A fitted model's guesses for real and hypothetical materials:

formula  symmetry  functional  hole mass [m_e]
orthorhombic Sc₂AlGaTe₆  Pnma  ML-r²SCAN+rVV10  0.72